The numbers that follow are not calculations or measurements: all are machine-learned estimates of what the specified method would give. Some random noise has been added.

Based on ML-predicted HSE06 hybrid DFT, the binding energy Eb for neutral defects (positive means attraction) for a nearest-neighbor Fe(i)–S(O) pair in antiferrodistortive strontium titanium trioxide is estimated at -0.03 eV.
Entry for a molybdenum–beryllium defect pair (Mo_i–Be_In) in CuAu-I ordered InGaAs2 (P-4m2, an ordered alloy): ML-predicted HSE06 hybrid DFT pairing energy for neutral pair from neutral constituents (energy released on pairing) = 1.03 eV.
We report the ML-predicted HSE06 hybrid DFT neutral complex binding energy for the Nb adatom with the Fe adatom as its nearest neighbour in 1L WS$_2$ as about 2.9 eV.
Within the ML-predicted HSE06 hybrid DFT approximation, the binding energy of the complex for neutral pair from neutral constituents (energy cost of separating the pair) for a defect pair of a sulfur-for-oxygen substitution and interstitial nickel (S(O)–Ni(i)) in hafnon (hafnium orthosilicate) takes the value 0.35 eV.
Note that the ML-predicted HSE06 hybrid DFT pair binding energy (neutral defects, positive if bound) for a N–Cl defect pair (N_O–Cl_i) in rhombohedral AlLaO3 is 0.9 eV.
The entry for a vacancy of Ti next to interstitial Au in anatase TiO2 (I41/amd) records the ML-predicted HSE06 hybrid DFT E_bind (positive = bound) for neutral pair from neutral constituents as about 4.30 eV.
Note that the ML-predicted HSE06 hybrid DFT neutral binding energy (referenced to the two isolated neutral defects, positive if pairing is favoured) for substitutional C on the W site in the first coordination shell of a vacancy left by a missing S atom in 1L WS$_2$ is 1.6 eV.
